The ML-estimated phonon thermal conductivity of Ca2HfSb2 has a value of 3.0 W/(m K). The ML-estimated phonon thermal conductivity of BaCuLaO3 has a value of 5.7 W/(m K).